Compound, Method, Remark, Energy of formation [eV/atom]
non-crystalline Ga0.13As0.34Te0.48S0.05, ML-r²SCAN+D3, a learned potential made the glass, -0.03
"non-crystalline aluminum silicon oxynitride (Si/(Al+Si) = 0.4, N/(N+O) = 0.39)", ML-r2SCAN meta-GGA, a learned potential made the glass, -2.24
non-crystalline Ge0.17Te0.19Se0.64, ML-r²SCAN+D3, a learned potential made the glass, -0.05
non-crystalline Al0.08As0.31Te0.52Se0.09, ML-r²SCAN+D3, a learned potential made the glass, 0.00
non-crystalline As0.12Sb0.16Te0.49Se0.23, ML-r²SCAN+D3, a learned potential made the glass, 0.02
amorphous As74Y26 oxynitride with 8% N, ML-r2SCAN meta-GGA, a learned potential made the glass, -2.23
"non-crystalline silicon strontium oxynitride (Sr/(Si+Sr) = 0.36, N/(N+O) = 0.35)", ML-r2SCAN meta-GGA, a learned potential made the glass, -2.40
amorphous Ti46Si28Mg26 oxynitride with 20% N, ML-r2SCAN meta-GGA, a learned potential made the glass, -2.57
non-crystalline Al0.7Si0.25Y0.05O1.625, ML-r2SCAN meta-GGA, a learned potential made the glass, -3.10
non-crystalline Si0.45Sc0.41Y0.14O1.725, ML-r2SCAN meta-GGA, a learned potential made the glass, -3.34
"non-crystalline silicon magnesium lanthanum oxynitride (Mg/(Si+Mg+La) = 0.1, La/(Si+Mg+La) = 0.09, N/(N+O) = 0.26)", ML-r2SCAN meta-GGA, a learned potential made the glass, -2.44
non-crystalline Mg0.37La0.33Al0.22Si0.08O1.355, ML-r2SCAN meta-GGA, a learned potential made the glass, -3.21